Estimates, from a fitted model

# ML-estimated E_g [eV]; ML-estimated shear modulus μ [gigapascals]; ML-estimated modulus of compression [GPa]; ML-estimated formation enthalpy [eV/atom]; ML-estimated thermal conductivity [W/(m K)]
CuGa0.2In0.8Te2 = 1.05, 20.5, 44, -0.33, 3.1
Pb0.9Ag0.1Se [Fm-3m] = 0.33, 21.7, 50, -0.47, 0.60
PbS0.03O1.97 [P42/mnm] = 1.65, 47.7, 140, -0.95, 10
Ca2ZnSe3 = 2.86, 25.6, 49, -1.73, 1.5
BN0.99S0.01 = 5.95, 289, 290, -1.34, 310
Rb2FeSe2O6 = 2.72, 20.2, 46, -1.50, 1.7
Cu1.57Sc0.9Se1.43 = 0.99, 37.5, 74, -1.00, 2.5
CrGd2I2O11 = 2.87, 28.7, 65, -1.91, 1.3
MgO0.99F0.01 = 7.83, 130, 160, -3.14, 43
Na4BeAs2 = 1.56, 12.7, 25, -0.49, 2.3
Ta6VAs3O25 = 3.59, 54, 100, -2.49, 2.9
CsBiTe2 = 0.54, 14.4, 26, -0.63, 0.57
MgAgAsS3 = 2.20, 18.7, 41, -0.64, 0.64
Mn0.14Zn0.86Se = 2.78, 25.1, 62, -0.85, 4.1
Zn0.9Ga0.06P0.1S0.94 = 2.96, 32.4, 73, -0.97, 3.6
W2P2O8.8S0.2 = 1.78, 43.0, 69, -2.22, 6.4